Surrogate-model predictions

ML-r²SCAN+rVV10 gives MAX-phase Ti2GaN(0001) covered by cubic SrMg(100) a work of separation of 2.43 J/m². ML-r²SCAN+rVV10 predicts that P63mc KSnAs(10-10) on P63/mmc LaSeF(10-10) has a work of separation of 0.48 J/m². ML-r²SCAN+rVV10 gives α-Pt2Si(100) covered by orthorhombic Pt2Ge3(001) a work of separation of 2.22 J/m². ML-r²SCAN+rVV10 predicts that C49 ZrSi2(010) covered by CsCl-type YbIn(110) has a work of separation of 2.37 J/m². ML-r²SCAN+rVV10 gives tetragonal NbAs(103) covered by hexagonal NiAs(10-11) a work of separation of 1.92 J/m². ML-r²SCAN+rVV10 gives β′-TaRu(101) covered by fcc Pb(100) a work of separation of 2.25 J/m². ML-r²SCAN+rVV10 predicts that tetragonal Hf3Si2(100) covered by rhombohedral NiS(02-21) has a work of separation of 3.49 J/m². ML-r²SCAN+rVV10 gives Pm-3n V3Ge(110) on C2/m Pt3Si(110) a work of separation of 5.29 J/m². ML-r²SCAN+rVV10 predicts that trigonal AlPO4(0001) covered by tetragonal Pt3Ge(101) (remark: this method failed a lab check: work of separation) has a work of separation of 1.33 J/m². ML-r²SCAN+rVV10 gives Cmcm ZrSi(010) on P4mm PbTiO3(210) (remark: this method failed a lab check: work of separation) a work of separation of 1.46 J/m². ML-r²SCAN+rVV10 predicts that hexagonal NbB2(0001) covered by tetragonal Zr3Ge(100) has a work of separation of 5.28 J/m². ML-r²SCAN+rVV10 predicts that monoclinic Ir4Si5(10-1) covered by cubic ZrRu(110) has a work of separation of 3.81 J/m². ML-r²SCAN+rVV10 gives Fe(110) on a Sr-terminated SrHfO3(101) (orthorhombic perovskite structure) substrate (remark: this method failed a lab check: a work of adhesion's change between two substrates) a work of separation of 1.19 J/m². ML-r²SCAN+rVV10 predicts that orthorhombic InI(010) covered by CrB-type NiB(111) (remark: this method failed a lab check: work of separation) has a work of separation of 0.67 J/m². ML-r²SCAN+rVV10 predicts that cubic SrTiO3(100) covered by PuBr3-type DyCl3(001) has a work of separation of 0.41 J/m². ML-r²SCAN+rVV10 gives trigonal BaZnO2(10-10) covered by orthorhombic SrZnO2(001) a work of separation of 1.92 J/m². ML-r²SCAN+rVV10 gives ε-ZnO2H2(010) covered by hexagonal C(0001) (remark: this method failed a lab check: work of separation) a work of separation of 0.32 J/m². ML-r²SCAN+rVV10 gives Ce(001) on a Ti2N(101) (anti-rutile structure) substrate (remark: this method has passed no lab check, and failed one on pairs that react) a work of separation of 2.8 J/m². ML-r²SCAN+rVV10 gives bcc V(110) covered by hexagonal TaB2(10-12) a work of separation of 5.81 J/m². ML-r²SCAN+rVV10 gives Fm-3m PaAs(100) on I-4 Cu2ZnSnSe4(100) (remark: this method failed a lab check: work of separation) a work of separation of 1.41 J/m². ML-r²SCAN+rVV10 predicts that Fm-3m CoSi2(110) on Ia-3 Y2O3(110) (remark: this method failed a lab check: work of separation) has a work of separation of 1.58 J/m². ML-r²SCAN+rVV10 gives I-4 Zr3Te(110) on Fm-3m Al(110) a work of separation of 3.9 J/m². ML-r²SCAN+rVV10 predicts that P63/mmc Hf(10-11) on I-42d CuGaS2(101) (remark: this method failed a lab check: work of separation) has a work of separation of 2.73 J/m². ML-r²SCAN+rVV10 gives orthorhombic Ca3VN3(010) covered by hexagonal Pt2B(0001) (remark: this method failed a lab check: work of separation) a work of separation of 1.8 J/m². ML-r²SCAN+rVV10 gives hexagonal Ta4AlC3(0001) covered by hexagonal VB2(10-11) a work of separation of 4.75 J/m². ML-r²SCAN+rVV10 predicts that hexagonal Ta3AlC2(0001) covered by cubic LuMg(110) has a work of separation of 3.37 J/m². ML-r²SCAN+rVV10 gives tetragonal ZrS(001) covered by cubic YH2(110) a work of separation of 1.35 J/m². ML-r²SCAN+rVV10 predicts that hexagonal NbAu2(10-10) covered by cubic Ca(100) has a work of separation of 2.96 J/m². ML-r²SCAN+rVV10 gives hexagonal SrAgP(0001) covered by MoSi2-type TaNi2(001) (remark: this method failed a lab check: work of separation) a work of separation of 2.71 J/m². ML-r²SCAN+rVV10 predicts that orthorhombic BaZnOS(010) covered by orthorhombic RuSb2(010) has a work of separation of 0.38 J/m². ML-r²SCAN+rVV10 gives Pm-3m PdCu3(110) on P42/mnm TiO2(110) (remark: this method failed a lab check: work of separation) a work of separation of 1.11 J/m². ML-r²SCAN+rVV10 gives Au(001) on a Co-terminated CoSi(111) (FeSi structure) substrate (remark: this method has passed no lab check, and failed one on pairs that react) a work of separation of 2.63 J/m².